Surrogate-model predictions

We ran surrogate HSE06 on the nearest-neighbour pair of Cr at an interstitial site and one H atom in an interstitial position in monoclinic HfO2 and found that its binding energy for E_F pinned at the conduction band's bottom is -0.11 eV.